Neural-network predictions for possibly hypothetical materials.

formula  theory  electron barrier [eV]
Ti(0001)/BaWO4(001) interface  ML-r2SCAN+rVV10 with HSE06 band edges  1.32
Ir(001)/LaGaO3(120) interface  ML-r2SCAN+rVV10 with HSE06 band edges  2.82
Pd(111)/SrO(001) interface  ML-r2SCAN+rVV10 with HSE06 band edges  2.85
Fe(110)/LaPO4(001) interface  ML-r2SCAN+rVV10 with HSE06 band edges  2.96
Al(111) on WO3(010) (monoclinic tungsten trioxide structure)  ML-r2SCAN+rVV10 with HSE06 band edges  -0.11
Zn(0001)/SrO(110) interface  ML-r2SCAN+rVV10 with HSE06 band edges  1.46
Cu(111)/NaTaO3(010) interface  ML-r2SCAN+rVV10 with HSE06 band edges  0.60
CoAl(110)/quartz-structured GeO2(0001) interface  ML-r2SCAN+rVV10 with HSE06 band edges  0.66